Surrogate-model predictions

| formula | functional | remark | work per unit area to separate the interface into two free surfaces [J m-2] |
|---|---|---|---|
| P4/mmm Sr2Nb5O9(001) on Fd-3m ScNi2(111) | ML-estimated r²SCAN+rVV10 | - | 2.8 |
| MgAl<sub>2</sub>O<sub>4</sub>(100) grown on NbFeSb(100) | ML-estimated r²SCAN+rVV10 | - | 2.1 |
| ZrH<sub>2</sub>(101) grown on RbLaO<sub>2</sub>(10-14) | ML-estimated r²SCAN+rVV10 | this method failed a lab check: work of separation | 0.6 |
| PdSe<sub>2</sub>(001) grown on BaCu<sub>2</sub>O<sub>2</sub>(001) | ML-estimated r²SCAN+rVV10 | - | 0.9 |